Calculated results with some random noise added

| Compound | Space group | System | Theory | Result |
|---|---|---|---|---|
| monoclinic HfO2 | P21/c | Ti at a Hf site beside In replacing a Hf atom | approximate HSE06 | fixed-charge binding energy for In_Hf(-1) + Ti_Hf(-2) → In_Hf–Ti_Hf(-3) -0.31 eV |
| α-Al2O3 | R-3c | Mg on the Al sublattice immediately neighbouring substitutional Y on the Al site | approximate HSE06 | energy of the +1/0 transition above the valence band top 0.66 eV |